Provenance: each value below was estimated by a machine-learned model emulating the named method, and none was calculated or measured. Some random noise has been added.

When the product of an extra N atom between lattice sites falling into an empty Ga lattice site in GaSb is treated with ML-predicted HSE06, the pair binding energy (neutral charge states, negative if unbound) is 1.7 eV.
For the pairwise binding energy for a complex of interstitial S and an interstitial Pt atom at nearest-neighbour separation in CdTe (F-43m) (remark: all defects neutral), the ML-predicted HSE06 value is 1.3 eV.
Question: For ZnS (F-43m) with H at an interstitial site sitting right next to Te at a site normally held by S, what is the neutral-pair binding energy in ML-predicted HSE06? Answer: 0.69 eV.
We consider a defect pair in zinc-blende GaP with Zr at an interstitial site next to Y substituting for Ga, for which the ML-predicted HSE06 defect-pair binding energy (all species neutral, positive for attraction) is 0.8 eV.
Within the ML-predicted HSE06 approximation, the binding energy (separated minus paired, all defects neutral) for a defect pair in wurtzite GaN with C on the Ga sublattice next to a single Br atom replacing N takes the value 2.56 eV.
The entry for a single Ni atom replacing Sn and the Cd-on-Sn substitution in adjacent positions in the SnO2 lattice records the ML-predicted HSE06 pair binding energy (neutral charge states, negative if unbound) as about 0.7 eV.
As for the nearest-neighbour configuration of H substituting for O and substitutional Re on the Cu site in cuprite Cu2O, the pair dissociation energy (energy needed to split the neutral pair into isolated neutral defects) with ML-predicted HSE06 comes out at 1.4 eV.
For the 1NN complex of a single F atom replacing Te with substitutional As on the Te site in CdTe, ML-predicted HSE06 gives the pair binding energy (neutral charge states, negative if unbound) as 1.2 eV.
If ML-predicted HSE06 is used for Au on the Al sublattice as a nearest neighbour of Pt at a site normally held by Al in α-Al2O3 (remark: all defects neutral), the resulting defect-defect binding energy is 1.7 eV.
